Surrogate-model predictions

When Pr2O2Te(101) [I4/mmm] on TeO3(11-20) [R-3c] is calculated with surrogate r2SCAN+rVV10, the work of separation is 2.36 J/m².

When WB(001) [I41/amd] on RuAl(110) [Pm-3m] is calculated with surrogate r2SCAN+rVV10, the work of separation is 5 J/m².

When Ti3AlC(111) [Pm-3m] on TaNi2(110) [I4/mmm] is calculated with surrogate r2SCAN+rVV10, the work of separation is 4.52 J/m².

When Hf3Si2(111) [P4/mbm] on NiSi(111) [Pnma] is calculated with surrogate r2SCAN+rVV10, the work of separation is 3.72 J/m².

We ran surrogate r2SCAN+rVV10 on Co2MnGa(100) [Fm-3m] on AlSb(100) [F-43m] (remark: this method failed a lab check: work of separation) and found that its work of separation is 2.78 J/m².

When Cmcm TiSi2(010) on Pm-3m CoAl(100) is calculated with surrogate r2SCAN+rVV10, the work of separation is 5.59 J/m².

We ran surrogate r2SCAN+rVV10 on Co2Si(101) [Pnma] on BaMg2Sb2(0001) [P-3m1] (remark: this method failed a lab check: work of separation) and found that its work of separation is 1.99 J/m².

We ran surrogate r2SCAN+rVV10 on RuAl(100) [Pm-3m] on RbH(110) [Fm-3m] (remark: this method failed a lab check: work of separation) and found that its work of separation is 1.56 J/m².